Learned estimates of DFT results for materials that may not exist:

Task: estimate the ML-r²SCAN with HSE06's shift result for amorphous Si63Fe28P9 oxide (remark: a learned potential made the glass; this method failed a lab check).
Answer: predicted optical gap E_opt from Tauc extrapolation 4.81 eV

Q: What does ML-r²SCAN with HSE06's shift give for amorphous Co68Ca20N12 oxide (remark: a learned potential made the glass; this method failed a lab check)?
A: The predicted optical gap E_opt from Tauc extrapolation is 3.73 eV.

Task: estimate the ML-r²SCAN with HSE06's shift result for amorphous Ba0.54Te0.46O1.46 (remark: a learned potential made the glass; this method failed a lab check).
Answer: predicted optical gap E_opt from Tauc extrapolation 3.82 eV

Q: What does ML-r²SCAN with HSE06's shift give for amorphous Al0.47Nb0.43Ti0.1O1.98 (remark: a learned potential made the glass; this method failed a lab check)?
A: The predicted optical gap E_opt from Tauc extrapolation is 4.29 eV.

Q: What does ML-r²SCAN with HSE06's shift give for amorphous Ga73Sn27 oxide (remark: a learned potential made the glass; this method failed a lab check)?
A: The predicted optical gap E_opt from Tauc extrapolation is 2.82 eV.

Q: What does ML-r²SCAN with HSE06's shift give for amorphous Al0.47Ga0.28Mg0.25O1.38 (remark: a learned potential made the glass; this method failed a lab check)?
A: The predicted optical gap E_opt from Tauc extrapolation is 4.25 eV.

Task: estimate the ML-r²SCAN with HSE06's shift result for amorphous aluminum strontium oxynitride (Al0.69Sr0.31O0.344N0.667) (remark: a learned potential made the glass; this method failed a lab check).
Answer: predicted optical gap E_opt from Tauc extrapolation 3.42 eV

Q: What does ML-r²SCAN with HSE06's shift give for amorphous P0.4Si0.39Zr0.21O2.2 (remark: a learned potential made the glass; this method failed a lab check)?
A: The predicted optical gap E_opt from Tauc extrapolation is 5.97 eV.

Task: estimate the ML-r²SCAN with HSE06's shift result for amorphous Se0.35S0.25Sn0.22Ge0.18 (remark: a learned potential made the glass; this method failed a lab check).
Answer: predicted optical gap E_opt from Tauc extrapolation 1.51 eV

Q: What does ML-r²SCAN with HSE06's shift give for amorphous B0.42Hf0.42Lu0.16O1.71 (remark: a learned potential made the glass; this method failed a lab check)?
A: The predicted optical gap E_opt from Tauc extrapolation is 5.92 eV.

Task: estimate the ML-r²SCAN with HSE06's shift result for amorphous Sb18Te77Se5 (remark: a learned potential made the glass; this method failed a lab check).
Answer: predicted optical gap E_opt from Tauc extrapolation 0.50 eV

Q: What does ML-r²SCAN with HSE06's shift give for amorphous Si0.6K0.32Ge0.08O1.52 (remark: a learned potential made the glass; this method failed a lab check)?
A: The predicted optical gap E_opt from Tauc extrapolation is 5.64 eV.